# Learned estimates of DFT results for known or invented materials (not simulated directly)

Task: estimate the ML-DFT-r2SCAN result for tetragonal Ga4La2PtSc3 (space group No. 115).
Answer: elastic constant (C13) 58 GPa

Task: estimate the ML-DFT-r2SCAN result for tetragonal PPd5Sb (space group No. 123).
Answer: elastic constant (C13) 137 GPa